Surrogate-model predictions

| formula | functional | remark | result |
|---|---|---|---|
| Pnma NiSi(001) on P63/mmc MnBi(10-10) | surrogate r2SCAN+rVV10 | - | work per unit area to separate the interface into two free surfaces 1.73 J m-2 |
| NbGe2(0001) deposited on Fe2O3(0001) | surrogate r2SCAN+rVV10 | this method failed a lab check: work of separation | work per unit area to separate the interface into two free surfaces 2.13 J m-2 |
| LuPd(110) deposited on Ge(111) | surrogate r2SCAN+rVV10 | this method failed a lab check: work of separation | work per unit area to separate the interface into two free surfaces 2.59 J m-2 |
| P4/mbm Mo3B2(201) on P4/nmm LaOCl(001) | surrogate r2SCAN+rVV10 | this method failed a lab check: work of separation | work per unit area to separate the interface into two free surfaces 0.55 J m-2 |
| I4/mmm ZrH2(101) on Cmcm NbB(111) | surrogate r2SCAN+rVV10 | - | work per unit area to separate the interface into two free surfaces 3.29 J m-2 |
| Ga(111) deposited on NaO(10-10) | surrogate r2SCAN+rVV10 | this method failed a lab check: work of separation | work per unit area to separate the interface into two free surfaces 1.25 J m-2 |
| PrHg(100) deposited on ZnFe2O4(100) | surrogate r2SCAN+rVV10 | this method failed a lab check: work of separation | work per unit area to separate the interface into two free surfaces 3.89 J m-2 |
| SiS2(100) deposited on Si2N2O(100) | surrogate r2SCAN+rVV10 | - | work per unit area to separate the interface into two free surfaces 1.07 J m-2 |
| TiSi2(010) (Fddd) deposited on ZnSe(100) | surrogate r2SCAN+rVV10 | this method failed a lab check: work of separation | work per unit area to separate the interface into two free surfaces 1.01 J m-2 |
| Nb3Au(100) deposited on FeP2(101) | surrogate r2SCAN+rVV10 | this method failed a lab check: work of separation | work per unit area to separate the interface into two free surfaces 4 J m-2 |
| Si-ended W5Si3-structured Mo5Si3(110)/CoAl(110) interface | surrogate r2SCAN+rVV10 | this method has passed no lab check, and failed one on pairs that react | reversible work per unit area to separate the interface into two free surfaces 3.59 J m-2 |
| Ti2GaN(0001) deposited on PtSe2(0001) | surrogate r2SCAN+rVV10 | - | work per unit area to separate the interface into two free surfaces 2.74 J m-2 |
| P-6m2 NbN(10-10) on Fd-3m ZnAl2O4(100) | surrogate r2SCAN+rVV10 | this method failed a lab check: work of separation | work per unit area to separate the interface into two free surfaces 1.49 J m-2 |
| B-ended aluminium diboride-structured MgB2(10−14)/Au(001) interface | surrogate r2SCAN+rVV10 | this method has passed no lab check, and failed one on pairs that react | reversible work per unit area to separate the interface into two free surfaces 2.45 J m-2 |
| Ge(110) deposited on NdRhO3(001) | surrogate r2SCAN+rVV10 | - | work per unit area to separate the interface into two free surfaces 2.06 J m-2 |
| RbDyO2(0001) deposited on Se(10-10) | surrogate r2SCAN+rVV10 | - | work per unit area to separate the interface into two free surfaces 0.5 J m-2 |
| YCu5(0001) deposited on Ti6O(0001) | surrogate r2SCAN+rVV10 | - | work per unit area to separate the interface into two free surfaces 4.21 J m-2 |
| V3Sb(100) deposited on Nb3Se4(11-20) | surrogate r2SCAN+rVV10 | - | work per unit area to separate the interface into two free surfaces 1.79 J m-2 |
| Zr-ended orthorhombic perovskite-structured SrZrO3(101)/Zn(0001) interface | surrogate r2SCAN+rVV10 | this method failed a lab check: a work of adhesion's change between two substrates | reversible work per unit area to separate the interface into two free surfaces 0.8 J m-2 |
| I-42d MgGeP2(101) on I4/mcm TlInSe2(211) | surrogate r2SCAN+rVV10 | - | work per unit area to separate the interface into two free surfaces 0.73 J m-2 |
| Ir(111) deposited on SrAg5(11-21) | surrogate r2SCAN+rVV10 | - | work per unit area to separate the interface into two free surfaces 2.87 J m-2 |
| CrB-structured TaB(111)/Li(110) interface | surrogate r2SCAN+rVV10 | this method has passed no lab check, and failed one on pairs that react | reversible work per unit area to separate the interface into two free surfaces 2.28 J m-2 |
| Pm-3m YbPd(111) on Fm-3m CaO(100) | surrogate r2SCAN+rVV10 | this method failed a lab check: work of separation | work per unit area to separate the interface into two free surfaces 1.04 J m-2 |
| Cu(100) deposited on Zr(10-11) | surrogate r2SCAN+rVV10 | - | work per unit area to separate the interface into two free surfaces 3.65 J m-2 |
| SrF2(110) deposited on LiC(101) | surrogate r2SCAN+rVV10 | - | work per unit area to separate the interface into two free surfaces 0.62 J m-2 |
| TmIn3(100) deposited on AgI(110) | surrogate r2SCAN+rVV10 | this method failed a lab check: work of separation | work per unit area to separate the interface into two free surfaces 0.96 J m-2 |
| YP(100) deposited on GdSb(100) | surrogate r2SCAN+rVV10 | - | work per unit area to separate the interface into two free surfaces 1.12 J m-2 |
| F-43m BeS(110) on I-42m Zr3GeO8(001) | surrogate r2SCAN+rVV10 | - | work per unit area to separate the interface into two free surfaces 1.12 J m-2 |
| P63/mmc Mg(10-11) on P-3m1 BaMg2Sb2(10-11) | surrogate r2SCAN+rVV10 | this method failed a lab check: work of separation | work per unit area to separate the interface into two free surfaces 0.65 J m-2 |
| Pt6Si5(001) deposited on Pt2Si(101) | surrogate r2SCAN+rVV10 | - | work per unit area to separate the interface into two free surfaces 2.79 J m-2 |
| NbP(001) deposited on ZrRu(100) | surrogate r2SCAN+rVV10 | - | work per unit area to separate the interface into two free surfaces 5.94 J m-2 |
| PtTe2(0001) deposited on ZrTe3(001) | surrogate r2SCAN+rVV10 | - | work per unit area to separate the interface into two free surfaces 0.33 J m-2 |